Machine-learning estimates, not calculations

GaSb, (Br_Sb + F_i) complex
functional: ML-predicted HSE06
binding energy of the complex for Br_Sb²⁺ + F_i⁻ ⇌ (Br_Sb–F_i)⁺ (isolated defects minus complex): 0.87 eV

Si, antimony at a substitutional site adjacent to the vanadium interstitial
functional: ML-estimated HSE06
remark: shallow levels aren't counted
(+/0) donor level above the valence band: 0.95 eV

SiC (space group P63mc, No. 186), Fe_i migration, 4H, 1+ charge state
functional: surrogate r²SCAN
migration barrier: 2.35 eV

bixbyite Y2O3, (C_O + F_O) complex
functional: ML-HSE06
remark: shallow levels aren't counted
(0/−) acceptor level above the valence band: 3.32 eV

zinc-blende GaAs (space group F-43m), Mg on Ga's site next to interstitial N
functional: estimated HSE06
remark: shallow levels aren't counted
(0/−) acceptor level above the valence band: 0.71 eV

zinc-blende BN, (C_N + Lu_B) complex
functional: surrogate HSE06
binding energy of the complex for C_N⁺ + Lu_B²⁺ ⇌ (C_N–Lu_B)³⁺ (isolated defects minus complex): 1.58 eV

monoclinic Ga2O3, (K_Ga + Sr_Ga) complex
functional: ML-HSE06
remark: shallow levels aren't counted
(−/2−) double acceptor level below the conduction band: 2.17 eV

tetragonal GeO2, (Nb_Ge + Li_i) complex
functional: estimated HSE06
binding energy of the complex for Nb_Ge⁺ + Li_i⁺ + 2 e⁻ ⇌ (Nb_Ge–Li_i)⁰ (isolated defects minus complex): -0.22 eV